Estimates from a network trained on simulations for known or invented materials:

According to ML-r2SCAN+rVV10, ordered Bi2Se1.5S1.5 [R3m, No. 160] (at 300 K) has a κ_L (isotopically pure) of 1.87 W/m-K.
According to ML-r2SCAN+rVV10, spinel Y2MgSe4 (at 300 K) has a κ_L (isotopically pure) of 5.8 W/m-K.
According to ML-r2SCAN+rVV10, CsTbSnS4 [P212121, No. 19] (at 300 K) has a κ_L (isotopically pure) of 0.95 W/m-K.
At the ML-r²SCAN level, Ba2GaVO6 [Fm-3m, No. 225] (at 300 K) shows a κ_L (isotopically pure) of 4.9 W/m-K.
At the ML-r2SCAN+rVV10 level, BiSbS3 [R3m, No. 160] shows an isotropic average of the lattice thermal conductivity tensor at 300 K without isotopic disorder (phonon Boltzmann equation, r2SCAN meta-GGA) of 1.62 W/m-K.
At the ML-r2SCAN+rVV10 level, Er2CaSe4 [Fd-3m, No. 227] (at 300 K) shows a κ_L (isotopically pure) of 3.4 W/m-K.
At the ML-r²SCAN level, AlSmO2Te [P3m1, No. 156] (temperature: 300) shows an isotropic average of the lattice thermal conductivity tensor at 300 K without isotopic disorder (phonon Boltzmann equation, r2SCAN meta-GGA) of 7.8 W/m-K.
According to ML-r²SCAN, Sc3RhS6 [R-3, No. 148] (temperature: 300) has an isotropic average of the lattice thermal conductivity tensor at 300 K without isotopic disorder (phonon Boltzmann equation, r2SCAN meta-GGA) of 6.3 W/m-K.
At the ML-r2SCAN+D3 level, Na6SrFeS5 [P21, No. 4] (temperature: 300) shows an isotropic average of the lattice thermal conductivity tensor at 300 K without isotopic disorder (phonon Boltzmann equation, r2SCAN meta-GGA) of 1.07 W/m-K.
According to ML-r2SCAN+rVV10, Ca2InGaTe5 [Cmc21] (at 300 K) has a κ_L (isotopically pure) of 0.72 W/m-K.
According to ML-r²SCAN, SrGa2O4 [P63, No. 173] has an isotropic average of the lattice thermal conductivity tensor at 300 K without isotopic disorder (phonon Boltzmann equation, r2SCAN meta-GGA) of 1.13 W/m-K.
According to ML-r2SCAN+rVV10, Cs2Zn3S4 [P63/mmc, No. 194] (at 300 K) has a κ_L (isotopically pure) of 2.01 W/m-K.
At the ML-r²SCAN level, Sr2CaN2 [I4/mmm, No. 139] (at 300 K) shows a κ_L (isotopically pure) of 4.2 W/m-K.
According to ML-r²SCAN, ZnGa2GeN4 [P1, No. 1] (temperature: 300) has an isotropic average of the lattice thermal conductivity tensor at 300 K without isotopic disorder (phonon Boltzmann equation, r2SCAN meta-GGA) of 92 W/m-K.
According to ML-r²SCAN, Ag2AlBO4 [P21/c, No. 14] (at 300 K) has a κ_L (isotopically pure) of 2.01 W/m-K.
According to ML-r²SCAN, SrY2F8 [C2/m, No. 12] has an isotropic average of the lattice thermal conductivity tensor at 300 K without isotopic disorder (phonon Boltzmann equation, r2SCAN meta-GGA) of 2.80 W/m-K.
According to ML-r2SCAN+rVV10, ordered Al0.5Ga0.5Si4Ge2As1.5P1.5 [R3m, No. 160] (temperature: 300) has an isotropic average of the lattice thermal conductivity tensor at 300 K without isotopic disorder (phonon Boltzmann equation, r2SCAN meta-GGA) of 48 W/m-K.
At the ML-r2SCAN+U level, LiCo2SnF11 [P-42c, No. 112] (at 300 K) shows a κ_L (isotopically pure) of 1.82 W/m-K.
At the ML-r2SCAN+rVV10 level, Hg3Ge2Se12S3 [Aem2, No. 39] (at 300 K) shows a κ_L (isotopically pure) of 0.45 W/m-K.
According to ML-r2SCAN+U, MnAlBr4 [P21/c, No. 14] (at 300 K) has a κ_L (isotopically pure) of 0.62 W/m-K.
According to ML-r2SCAN+rVV10, MgHgS2 [Fmmm] (at 300 K) has a κ_L (isotopically pure) of 2.64 W/m-K.
According to ML-r²SCAN, Ba5Ru2O9 [P321, No. 150] (at 300 K) has a κ_L (isotopically pure) of 1.69 W/m-K.
According to ML-r2SCAN+rVV10, Cu3NbSe4 [P-43m, No. 215] has an isotropic average of the lattice thermal conductivity tensor at 300 K without isotopic disorder (phonon Boltzmann equation, r2SCAN meta-GGA) of 5.7 W/m-K.
At the ML-r²SCAN level, EuTiO3Br [C2/m] (at 300 K) shows a κ_L (isotopically pure) of 3.00 W/m-K.
According to ML-r²SCAN, ZnB2WO6 [C2/c] (temperature: 300) has an isotropic average of the lattice thermal conductivity tensor at 300 K without isotopic disorder (phonon Boltzmann equation, r2SCAN meta-GGA) of 6.7 W/m-K.
According to ML-r²SCAN, LiAgIn2O4 [I-4, No. 82] has an isotropic average of the lattice thermal conductivity tensor at 300 K without isotopic disorder (phonon Boltzmann equation, r2SCAN meta-GGA) of 2.59 W/m-K.
At the ML-r²SCAN level, LiAgFe2S4 [Pc] (temperature: 300) shows an isotropic average of the lattice thermal conductivity tensor at 300 K without isotopic disorder (phonon Boltzmann equation, r2SCAN meta-GGA) of 1.77 W/m-K.
According to ML-r2SCAN+rVV10, Ca3SiBi2Te2S6 [I-4, No. 82] has an isotropic average of the lattice thermal conductivity tensor at 300 K without isotopic disorder (phonon Boltzmann equation, r2SCAN meta-GGA) of 0.61 W/m-K.
At the ML-r2SCAN+rVV10 level, ordered Hg0.25Cd0.75Te [I-42m, No. 121] (at 300 K) shows a κ_L (isotopically pure) of 1.23 W/m-K.
At the ML-r2SCAN+U level, CoZrO3 [R-3, No. 148] (at 300 K) shows a κ_L (isotopically pure) of 6.5 W/m-K.
According to ML-r²SCAN, PbAgSiTe3 [Pc] has an isotropic average of the lattice thermal conductivity tensor at 300 K without isotopic disorder (phonon Boltzmann equation, r2SCAN meta-GGA) of 0.36 W/m-K.
At the ML-r²SCAN level, TbAgS2 [P21/c, No. 14] (at 300 K) shows a κ_L (isotopically pure) of 1.23 W/m-K.